InAs(100) [F4̄3m]/CaPtO₃(001) [Cmcm] stack / ML-r2SCAN+rVV10 with HSE06 band edges / VBO (film relative to the substrate): 1.23 eV
LiCaCo9F22 (P4/mmm) / ML-HSE06 hybrid DFT / predicted energy gap: 3.65 eV
interface between largely disordered MgBi and a-Al₂O₃ / ML-r2SCAN meta-GGA (remark: a learned potential made the glass) / unrelaxed interfacial separation energy per unit area: 1.50 J/m^2
Mn4CoAl5 (P4/mmm) / ML-r2SCAN meta-GGA / predicted energy gap: 0.00 eV
InP/MgTe interface (substrate: CdSe₀.₂₅Te₀.₇₅(001)) / ML-HSE06 + SOC (remark: this method failed a lab check) / CBO (second layer relative to the first layer): 1.63 eV
glassy (Ta₂O₅)₀.₅₅(Al₂O₃)₀.₂₄(Sc₂O₃)₀.₂₁ / ML-r2SCAN meta-GGA (remark: a learned potential made the glass) / predicted gap with tail states: 3.80 eV
C₂FeHo (Amm2), neutral missing Ho atom, Ho-rich / ML-r2SCAN meta-GGA / defect formation enthalpy ΔHf: 4.42 eV
orthorhombic perovskite praseodymium indate, Mg atom occupying an In lattice site, in the growth that favours it most / ML-r2SCAN with HSE06 band edges (remark: further charges may be stable) / formation energy ΔEf with the Fermi level at the center of the bandgap: -0.01 eV
Cmcm ZrSi(001) on Cmcm NbB(111) / ML-r2SCAN+rVV10 (remark: this method failed a lab check) / work of separation: 3.58 J/m^2
BePb₂₆S₂₇ (R3m) / ML-DD-RSH-CAM with spin-orbit coupling / predicted energy gap: 0.70 eV
ordered Sr₆Ag₃Sn₂As₅.₅P₁.₅ (P1̄) / ML-r2SCAN+rVV10 / predicted energy gap: 0.55 eV
AlKSi (P4/nmm) / ML-r2SCAN meta-GGA / B0: 25.8 GPa
TiWGe (P-62m), W and Ti on each other's sites, charge: 0 / ML-r2SCAN meta-GGA / total energy change on exchanging the positions of two nearby atoms: 0.58 eV
LiCu2SbS4 (Pmn21), (010) surface / ML-r2SCAN meta-GGA / surface energy σ: 0.22 J/m^2
Cd(0001)/Pd₂Si(112̄1) / ML-r2SCAN+rVV10 (remark: this method failed a lab check) / work of separation: 1.76 J/m^2
Cu3Pd5 (Cmmm) / ML-r2SCAN+rVV10 / shear modulus G: 54 GPa